Estimated by a model fitted to DFT

{"formula": "Im-3m Na(100) on Pm-3m SrTiO3(110)", "xc": "surrogate r2SCAN+rVV10", "remark": "this method failed a lab check: work of separation", "work of separation [J/m²]": 0.8}
{"formula": "strontium(10-11) grown on V3B2(100)", "xc": "surrogate r2SCAN+rVV10", "work of separation [J/m²]": 2}
{"formula": "titanium dioxide (100) (P42/mnm) grown on Na4OI2(001)", "xc": "surrogate r2SCAN+rVV10", "work of separation [J/m²]": 0.4}
{"formula": "LaCuO3(11-20) grown on scandium monosilicide (010)", "xc": "surrogate r2SCAN+rVV10", "work of separation [J/m²]": 4}